Values estimated by a neural network for known or invented materials (not first-principles results).

| Crystal | Space group | Functional | Plasma frequency [eV] |
|---|---|---|---|
| Al5 Ga6 Sr9 | Imm2 | ML-DFT-r2SCAN | 1.95 |
| Rh3 Sc2 Ti1 | Cmmm | ML-DFT-r2SCAN | 4.64 |
| Fe3 Ge16 Mn2 Mo3 | P4/mmm | ML-DFT-r2SCAN | 1.63 |
| Ac2Mn2AlSb4Rh3Au4 | Amm2 | ML-DFT-r2SCAN | 2.60 |
| ZrTi2Nb | F-43m | ML-DFT-r2SCAN | 4.71 |
| Au6 In1 | R-3 | ML-DFT-r2SCAN | 7.73 |
| Au15 Ir5 Mn2 Rh12 Sc18 | Cm | ML-DFT-r2SCAN | 2.68 |
| In1 N2 S1 Y4 | P-6m2 | ML-DFT-r2SCAN | 3.04 |